Within ML-r2SCAN+rVV10, monoclinic CaXe<sub>2</sub>F<sub>16</sub>As<sub>2</sub> (P2<sub>1</sub>/c, #14) is found to have a longitudinal wave velocity of 2.7 km s⁻¹.
Within ML-r²SCAN, TaLi5Si6 (C2/m) is found to have an elastic constant C<sub>11</sub> of 133 GPa.
orthorhombic SnZrRb<sub>2</sub>S<sub>4</sub> (Cmcm, #63) was studied in ML-HSE06, where its estimated direct gap E<sub>g</sub>^dir equals 1.7 eV.
trigonal SrSiTeO<sub>6</sub> (P312, #149) was studied in ML-HSE06, where its estimated direct band gap with SOC equals 5.7 eV.